{"formula": "dicalcium silicide", "sg": "Fm-3m, No. 225", "xc": "ML-r2SCANh", "static dielectric constant": 16}
{"formula": "Mo2YN5", "sg": "P21/c, No. 14", "xc": "ML-r²SCAN", "static dielectric constant": 22}
{"formula": "CaLaCrSnO6", "sg": "Pc", "xc": "ML-r2SCAN+U and HSE06", "static dielectric constant": 18}
{"formula": "Pt4Co3V8O24", "sg": "I41/a, No. 88", "xc": "ML-r2SCAN+U, with HSE06's ε∞", "static dielectric constant": 21}